{"compound": "Cd0.125Zn0.875O/In0.25Al0.75N on ZnO(0001)", "method": "ML-HSE06 + spin-orbit coupling", "remark": "this method failed a lab check", "hole barrier from the first layer into the second [eV]": 0.32}
{"compound": "In0.1875Ga0.8125As0.375Sb0.625/InSb heterostructure on a (110) AlAs0.375Sb0.625 substrate", "method": "ML-HSE06 + spin-orbit coupling", "remark": "this method failed a lab check", "hole barrier from the first layer into the second [eV]": -0.64}
{"compound": "Ge/InP0.625Sb0.375 on InP(001)", "method": "ML-HSE06 + spin-orbit coupling", "remark": "this method failed a lab check", "hole barrier from the first layer into the second [eV]": 0.25}
{"compound": "In0.4375Al0.125Ga0.4375As/InAs1−xPx (x = 0.3125) heterostructure on a (001) InP substrate", "method": "ML-HSE06 + spin-orbit coupling", "remark": "this method failed a lab check", "hole barrier from the first layer into the second [eV]": -0.03}
{"compound": "InxGa1−xAs (x = 0.625)/ZnxMg1−xS (x = 0.125) heterostructure on a (110) MgS substrate", "method": "ML-HSE06 + spin-orbit coupling", "remark": "this method failed a lab check", "hole barrier from the first layer into the second [eV]": 2.54}
{"compound": "InxAl1−xAs (x = 0.5)/InxAl1−xAs (x = 0.5625) heterostructure on a (110) InP substrate", "method": "ML-HSE06 + spin-orbit coupling", "remark": "this method failed a lab check", "hole barrier from the first layer into the second [eV]": -0.05}
{"compound": "Mg0.25Zn0.75O/In0.125Al0.6875Ga0.1875N on GaN(0001)", "method": "ML-HSE06 + spin-orbit coupling", "remark": "this method failed a lab check", "hole barrier from the first layer into the second [eV]": 0.20}
{"compound": "Ge1−xSnx (x = 0.03125)/InxAl1−xP (x = 0.3125) heterostructure on a (001) Si substrate", "method": "ML-HSE06 + spin-orbit coupling", "remark": "this method failed a lab check", "hole barrier from the first layer into the second [eV]": 1.55}
{"compound": "In0.625Al0.375As0.75Sb0.25/Al0.5625Ga0.4375As0.0625Sb0.9375 heterostructure on a (001) GaSb substrate", "method": "ML-HSE06 + spin-orbit coupling", "remark": "this method failed a lab check", "hole barrier from the first layer into the second [eV]": -0.26}
{"compound": "AlP/In0.3125Al0.375Ga0.3125As0.6875Sb0.3125 heterostructure on a (001) AlAs0.5625P0.4375 substrate", "method": "ML-HSE06 + spin-orbit coupling", "remark": "this method failed a lab check", "hole barrier from the first layer into the second [eV]": -1.50}
{"compound": "InP0.6875Sb0.3125/InAs0.5P0.5 on GaAs(001)", "method": "ML-HSE06 + spin-orbit coupling", "remark": "this method failed a lab check", "hole barrier from the first layer into the second [eV]": 0.51}
{"compound": "Al0.5Ga0.5As0.3125P0.6875/Al0.125Ga0.875As0.8125Sb0.1875 on GaAs(001)", "method": "ML-HSE06 + spin-orbit coupling", "remark": "this method failed a lab check", "hole barrier from the first layer into the second [eV]": -0.74}
{"compound": "In0.125Ga0.875As0.25Sb0.75/AlP heterostructure on a (001) GaAs substrate", "method": "ML-HSE06 + spin-orbit coupling", "remark": "this method failed a lab check", "hole barrier from the first layer into the second [eV]": 1.87}
{"compound": "GaAs0.1875P0.8125/AlAs on In0.25Ga0.75As(110)", "method": "ML-HSE06 + spin-orbit coupling", "remark": "this method failed a lab check", "hole barrier from the first layer into the second [eV]": 0.36}
{"compound": "In0.3125Al0.6875As0.3125P0.6875/GaP1−xSbx (x = 0.4375) heterostructure on a (110) AlAs0.6875Sb0.3125 substrate", "method": "ML-HSE06 + spin-orbit coupling", "remark": "this method failed a lab check", "hole barrier from the first layer into the second [eV]": -0.80}
{"compound": "InxGa1−xAs (x = 0.3125)/Al0.5Ga0.5As0.625Sb0.375 heterostructure on a (001) GaAs substrate", "method": "ML-HSE06 + spin-orbit coupling", "remark": "this method failed a lab check", "hole barrier from the first layer into the second [eV]": -0.20}